Rough figures, taken from calculations and perturbed at random.

Approximate HSE06 + spin-orbit coupling predicts the segregation energy from the bulk for the Sn-on-Si defect in atomic layer 3 (site 1, next to 4 Si atoms) of the Si/amorphous Ti₀.₅₀Si₀.₅₀ junction, sample 14 (remark: the film changed) to be about -0.19 eV.
Here the segregation energy (from the interior of Ge) for substitutional Al on the Ge site at the GaAs/Ge(001) interface (areal density 0.78 × 10¹⁴ cm⁻²) is given by approximate DFT-r2SCAN as about -0.74 eV.
With exchange and correlation described by approximate DFT-HSE06, the metastable transition level above valence band (+2/+1) for the N-N pair (Nᵢ–Nᵢ) in m-hafnium dioxide is about 2.7 eV.
The approximate r²SCAN+rVV10 with HSE06 band edges data give the hole barrier from the lower sheet into the upper for ZrSSe/ZrSe₂ bilayer (remark: this method failed a lab check: barrier for holes) as 0.60 eV.
Modelling the Cd-vacancy pair (Cd_Ga–Va_Ga) in gallium(III) phosphide (remark: Cd_Ga–v_Ga(0) can rearrange into a lower defect; the host may rearrange around Cd_Ga–v_Ga(0); Cd_Ga–v_Ga can rearrange into a lower defect; v_Ga can rearrange into a lower defect) with approximate DFT-HSE06, one finds that the binding energy (positive if they attract) (between neutral defects) is about 2.31 eV.
With approximate DFT-r2SCAN, the binding energy (positive if they attract) (v_O(0) + v_O(+1) → v_O–v_O(+1)) for an oxygen divacancy (Va_O–Va_O) in zirconium orthosilicate (I4₁/amd) is 1.7 eV.
The entry for a MgZnO (Mg content 6.25%)/MgZnO (Mg content 25%) heterostructure on a (0001) Mg₀.₀₆₂₅Zn₀.₉₃₇₅O substrate (remark: this method failed a lab check: barrier for holes) records the approximate HSE06 + spin-orbit coupling hole barrier from the first layer into the second as -0.07 eV.
For the N-Nb pair (N_O–Nb_Sn) in rutile stannic oxide (P4₂/mnm) (remark: N_O–Nb_Sn(+6) may not be converged; the host may rearrange around N_O–Nb_Sn(+6)), the approximate PBE0 transition level above valence band (+6/+1) is about 1.02 eV.
The approximate DFT-HSE06 number for the transition level above valence band (+4/+3) of the C-Nb pair (C_O–Nb_Hf) in monoclinic hafnium dioxide (P2₁/c) is about 2.59 eV.
For crystalline MoC on amorphous HfSiO4 with 4.5 O/nm² between them (remark: a learned potential made the glass), the unrelaxed work of separation at the approximate DFT-r2SCAN level of theory is about 1.5 J/m².
For the B-Si pair (B_Si–Si_Hf) in zircon-type hafnium orthosilicate, the transition level below conduction band (-2/-3) expected from approximate DFT-HSE06 is about 0.83 eV.
Result for the tetragonal MnPd(001)/fcc Cu(100) interface, approximate r²SCAN+rVV10 level, work of separation: about 3.36 J/m².
Using approximate DFT-r2SCAN, we find that the free energy of segregation to grain boundaries for iodine in palladium at 600 K is about -0.55 eV.
Evaluating the hole barrier for the interface between Pt₃Te₄ and ZnO(0001) (remark: this method failed its lab check) with approximate r²SCAN with HSE06 band edges gives 3.79 eV.
Note on Mn migration by the interstitial mechanism in InGaAs2 (P-4m2, ordered zinc-blende, charge +2, unpaired electrons: 5): upper bound on the migration barrier (in all three dimensions) with approximate DFT-r2SCAN is about 0.6 eV.
Estimated binding energy (positive if they attract) (v_Ge(-1) + H_i(-1) → v_Ge–H_i(-2)) for the vacancy-H pair (Va_Ge–Hᵢ) in zinc-blende Si₀.₅Ge₀.₅ (F4̄3m, long-range-ordered alloy) (remark: v_Ge–H_i(-2) can rearrange into a lower defect; v_Ge(-1) can rearrange into a lower defect) (approximate DFT-r2SCAN): 2.04 eV.
The entry for migration of the Pt interstitial in ordered zinc-blende In₀.₅Ga₀.₅As (q = 0) records the approximate DFT-r2SCAN migration barrier (in all three dimensions) as about 0.75 eV.
